At the ML-DFT (r2SCAN) level, Co4PdPt4 (No. 139) shows a reflectance at 633 nm of 69.8 %.
According to ML-DFT (r2SCAN), NiPd6Sn (No. 225) has a reflectance at 633 nm of 65.7 %.
At the ML-DFT (r2SCAN) level, AgNiIn5 (P4/mmm) shows a reflectance at 633 nm of 76.2 %.
According to ML-DFT (r2SCAN), Ba3Al2Si4 (No. 12) has a reflectance at 633 nm of 41.0 %.
According to ML-DFT (r2SCAN), Zr3RhIn3Si2 (No. 189) has a reflectance at 633 nm of 51.3 %.
At the ML-DFT (r2SCAN) level, AgOS2 (No. 139) shows a reflectance at 633 nm of 58.6 %.
According to ML-DFT (r2SCAN), La2Pt2Si (No. 15) has a reflectance at 633 nm of 54.4 %.
At the ML-DFT (r2SCAN) level, Y2Ir3AuGe4 (P-4m2) shows a reflectance at 633 nm of 55.9 %.
At the ML-DFT (r2SCAN) level, ZrPtAgGa (F-43m) shows a reflectance at 633 nm of 53.1 %.
At the ML-DFT (r2SCAN) level, Hf4Co5Si (No. 123) shows a reflectance at 633 nm of 45.1 %.
At the ML-DFT (r2SCAN) level, Ho6Mn9Cr6BMo6 (No. 8) shows a reflectance at 633 nm of 55.7 %.
At the ML-DFT (r2SCAN) level, Hf4Zr2Ru15Rh3 (No. 55) shows a reflectance at 633 nm of 64.1 %.
At the ML-DFT (r2SCAN) level, Ta2Ti5Co4CuRe (No. 156) shows a reflectance at 633 nm of 55.2 %.
According to ML-DFT (r2SCAN), SnNb2O5F (No. 25) has a reflectance at 633 nm of 14.7 %.
According to ML-DFT (r2SCAN), Zr5Sc10Pd3Pt6 (Fm-3m) has a reflectance at 633 nm of 52.3 %.
At the ML-DFT (r2SCAN) level, Mg6CoIn2 (No. 136) shows a reflectance at 633 nm of 74.0 %.
According to ML-DFT (r2SCAN), Mg4Cu5Al (No. 123) has a reflectance at 633 nm of 72.5 %.
According to ML-DFT (r2SCAN), In6GaSnPt2Au2 (No. 156) has a reflectance at 633 nm of 68.8 %.
According to ML-DFT (r2SCAN), YRh2Be3 (Cmcm) has a reflectance at 633 nm of 58.0 %.
At the ML-DFT (r2SCAN) level, Co3PtH2 (No. 166) shows a reflectance at 633 nm of 62.7 %.
At the ML-DFT (r2SCAN) level, SrLaMg4 (No. 216) shows a reflectance at 633 nm of 69.8 %.
At the ML-DFT (r2SCAN) level, CuNSe2 (No. 139) shows a reflectance at 633 nm of 47.6 %.
At the ML-DFT (r2SCAN) level, UInZn5 (No. 123) shows a reflectance at 633 nm of 61.2 %.
According to ML-DFT (r2SCAN), NdPd2Ga3 (Cmcm) has a reflectance at 633 nm of 55.5 %.